# Output of a DFT surrogate for known or invented materials (not first-principles results)

crystal	functional	remark	valence offset (film less substrate) [eV]
cubic Si (110) covered by tetragonal BiOBr (001), fit 3	ML-r2SCAN+rVV10 with HSE06 band edges	-	-2.50
orthorhombic MoO3 (100) covered by cubic InP (110), fit 2	ML-r2SCAN+rVV10 with HSE06 band edges	-	2.52
hexagonal BN (0001) covered by B1 LiF (100)	ML-r2SCAN+rVV10 with HSE06 band edges	-	-2.91
tetragonal SrHCl (001) covered by B3 BeTe (110)	ML-r2SCAN+rVV10 with HSE06 band edges	-	1.45
monoclinic LuNbO4 (110) covered by trigonal SiO2 (01-11), fit 3	ML-r2SCAN+rVV10 with HSE06 band edges	-	-0.98
F-43m GaAs(111)B on P42/mnm GeO2(110)	ML-r2SCAN+rVV10 with HSE06 band edges	-	3.28
cubic GeTe (110) covered by orthorhombic perovskite GdGaO3 (110)	ML-r2SCAN+rVV10 with HSE06 band edges	4f levels left out	-4.04
rhombohedral GeTe (11-20) covered by trigonal ZrSe2 (0001)	ML-r2SCAN+rVV10 with HSE06 band edges	-	-0.69
orthorhombic La2TiO5 (100) covered by spinel MgSc2S4 (100)	ML-r2SCAN+rVV10 with HSE06 band edges	-	1.37
F-43m InAs(110) on P212121 GeF2(100)	ML-r2SCAN+rVV10 with HSE06 band edges	-	1.98
orthorhombic InBr (010) covered by cubic InSb (110)	ML-r2SCAN+rVV10 with HSE06 band edges	-	0.35
monoclinic ScTaO4 (010) covered by cubic PbS (100)	ML-r2SCAN+rVV10 with HSE06 band edges	-	3.34
hexagonal WSe2 (0001) covered by monoclinic La2SiO5 (010)	ML-r2SCAN+rVV10 with HSE06 band edges	-	-1.83
cubic ScN (100) covered by orthorhombic SiSe2 (010)	ML-r2SCAN+rVV10 with HSE06 band edges	-	-2.07
cubic Bi4Si3O12 (110) covered by NaCl-type NaH (100)	ML-r2SCAN+rVV10 with HSE06 band edges	-	1.31
cubic GaSb (110) covered by cubic Li2Se (111)	ML-r2SCAN+rVV10 with HSE06 band edges	-	-0.73
Fm-3m HfO2(110) on I-42m Cu2ZnGeS4(001)	ML-r2SCAN+rVV10 with HSE06 band edges	-	-2.15
rhombohedral InSe (0001) covered by sillenite-type Bi12SiO20 (110)	ML-r2SCAN+rVV10 with HSE06 band edges	-	-0.43
rhombohedral LaAlO3 (01-12) covered by trigonal Te (10-10)	ML-r2SCAN+rVV10 with HSE06 band edges	-	2.14
triclinic Mg2V2O7 (001) covered by tetragonal Ba2ZrO4 (001)	ML-r2SCAN+rVV10 with HSE06 band edges	-	1.26
Cmce Bi2TeO6(010) on R-3m Ga6P(01-12)	ML-r2SCAN+rVV10 with HSE06 band edges	-	-2.16
wurtz-stannite Cu2MgSiSe4 (110) covered by orthorhombic YCuS2 (100)	ML-r2SCAN+rVV10 with HSE06 band edges	-	-0.64
B1 KI (100) covered by chalcopyrite AgGaTe2 (110)	ML-r2SCAN+rVV10 with HSE06 band edges	-	1.49
orthorhombic Sb2Se3 (100) covered by cubic PbTiO3 (100)	ML-r2SCAN+rVV10 with HSE06 band edges	-	-0.59
cubic BP (110) covered by antifluorite Na2O (110)	ML-r2SCAN+rVV10 with HSE06 band edges	-	-2.44
cubic Rb2PtCl6 (111) covered by monoclinic ScAl3N4 (010) [wurtzite (11-20)]	ML-r2SCAN+rVV10 with HSE06 band edges	-	1.28
I-43m Ca4Al6O13(100) on P4/ncc Sr3SiO5(101)	ML-r2SCAN+rVV10 with HSE06 band edges	-	-1.25
matlockite-type PbBrF (001) covered by MoSi2-type OsAl2 (001)	ML-r2SCAN+rVV10 with HSE06 band edges	-	2.71
monoclinic InTaO4 (010) covered by cubic CaF2 (110)	ML-r2SCAN+rVV10 with HSE06 band edges	-	-2.14
hexagonal MoSe2 (0001) covered by tetragonal Ba4Sb2O (001)	ML-r2SCAN+rVV10 with HSE06 band edges	-	1.07
rhombohedral InF3 (01-12) covered by scheelite-type CaWO4 (001)	ML-r2SCAN+rVV10 with HSE06 band edges	-	1.98
tetragonal HgCdTe2 (100) [zincblende (110)] covered by cubic antiperovskite Na3OCl (100)	ML-r2SCAN+rVV10 with HSE06 band edges	-	-1.52